50SnO2·41WO3·9ZnO glass
functional: ML-r2SCAN+rVV10
remark: a learned potential made the glass
Young's modulus: 73 GPa

glassy Fe64La26Zr10
functional: ML-r2SCAN
remark: a learned potential made the glass; the modulus is about 15% above a fully relaxed glass's
Young's modulus: 56 GPa

Al0.54Hf0.46O1.133N0.398 glass
functional: ML-r2SCAN+rVV10
remark: a learned potential made the glass
Young's modulus: 165 GPa

amorphous Hf70Ge19Ta11 oxide
functional: ML-r2SCAN+rVV10
remark: a learned potential made the glass
Young's modulus: 126 GPa